Surrogate-model predictions

anatase titanium dioxide [I41/amd, #141], Li on the Ti site adjacent to a Na interstitial defect by ML-predicted hybrid DFT (HSE06) (remark: shallow levels aren't counted) -> (0/+) thermodynamic transition level above the valence band edge 1.19 eV
bixbyite indium oxide, C interstitial defect adjacent to a Co interstitial defect by estimated hybrid DFT (HSE06) (remark: shallow levels aren't counted) -> (0/+) thermodynamic transition level above the valence band edge 2.56 eV
quartz (silica) [P3221, #154], B on the Si site adjacent to Zn on the Si site by ML-estimated hybrid DFT (HSE06) (remark: shallow levels aren't counted) -> acceptor ionization energy (-/0) 1.87 eV
HZO (HfZrO4) [Pc, #7], B on the Hf site adjacent to a N interstitial defect, an ordered alloy by ML-predicted hybrid DFT (HSE06) (remark: shallow levels aren't counted) -> (2+/4+) thermodynamic transition level above the valence band edge 1.3 eV
zinc-blende gallium phosphide, Y on the Ga site adjacent to a N interstitial defect by surrogate hybrid DFT (HSE06) (remark: shallow levels aren't counted) -> acceptor ionization energy (-/0) 0.99 eV
hafnon (hafnium silicate), C on the Si site adjacent to Na on the Hf site by ML-estimated hybrid DFT (HSE06) (remark: shallow levels aren't counted) -> (2-/-) thermodynamic transition level above the valence band edge 1.73 eV
boron nitride (BN) [F-43m, #216], Nb on the B site adjacent to a H interstitial defect by ML-predicted hybrid DFT (HSE06) (remark: shallow levels aren't counted) -> (0/+) thermodynamic transition level above the valence band edge 4 eV